{"formula": "Hf2Ti5Al13", "sg": "P4/mmm", "xc": "ML-r2SCAN", "bulk modulus K [GPa]": 115}